Estimated by a model fitted to DFT

ML-estimated r2SCAN+rVV10 predicts that LuMg(110)/TiSe(10$\bar{1}$0) has an interfacial work of separation of 1.8 J m⁻².
ML-estimated r2SCAN+rVV10 gives MgSe(100)/HgI$_2$(001) an interfacial work of separation of 0.2 J m⁻².
ML-estimated r2SCAN+rVV10 predicts that Fe$_4$N(111)/RuGa$_2$(001) (remark: this method failed a lab check: work of separation) has an interfacial work of separation of 4 J m⁻².
ML-estimated r2SCAN+rVV10 gives bcc W(110)/HfSiS(001) an interfacial work of separation of 2.1 J m⁻².
ML-estimated r2SCAN+rVV10 gives Cu$_2$MgSiS$_4$(010)/Li$_2$PdO$_2$(001) an interfacial work of separation of 0.4 J m⁻².
ML-estimated r2SCAN+rVV10 gives Pm-3m HfIr3(100) on I4/mmm SnF4(001) (remark: this method failed a lab check: work of separation) an interfacial work of separation of 1.6 J m⁻².
ML-estimated r2SCAN+rVV10 predicts that I4/mmm Gd2BiO2(001) on Pm-3m YbIn(110) has an interfacial work of separation of 1.7 J m⁻².
ML-estimated r2SCAN+rVV10 gives a TaSb2 (001)/LiCoO2 (10-14) junction (remark: this method failed a lab check: work of separation) an interfacial work of separation of 2.3 J m⁻².
ML-estimated r2SCAN+rVV10 predicts that Mo(111)/TiSi$_2$(021) (Cmcm) has an interfacial work of separation of 4.4 J m⁻².
ML-estimated r2SCAN+rVV10 predicts that HoTl(110)/BaO(100) (remark: this method failed a lab check: work of separation) has an interfacial work of separation of 1 J m⁻².
ML-estimated r2SCAN+rVV10 predicts that YI$_3$(0001)/PbTi$_3$O$_7$(001) has an interfacial work of separation of 0.3 J m⁻².
ML-estimated r2SCAN+rVV10 gives Li(110) on WB(110) (α-MoB structure) (remark: this method has passed no lab check, and failed one on pairs that react) an interfacial work of separation of 2.5 J m⁻².
ML-estimated r2SCAN+rVV10 predicts that Au(001) on Sb2O3(100) (valentinite structure) (remark: this method failed a lab check: a work of adhesion's change between two substrates) has an interfacial work of separation of 0.6 J m⁻².
ML-estimated r2SCAN+rVV10 predicts that the interface between Ni(001) and PbO(001) (remark: this method failed a lab check: a work of adhesion's change between two substrates) has an interfacial work of separation of 1.2 J m⁻².
ML-estimated r2SCAN+rVV10 gives Tm(10$\bar{1}$0)/OsAs$_2$(010) (remark: this method failed a lab check: work of separation) an interfacial work of separation of 3.5 J m⁻².
ML-estimated r2SCAN+rVV10 predicts that Ge(111)/UO$_2$F$_2$(0001) has an interfacial work of separation of 1 J m⁻².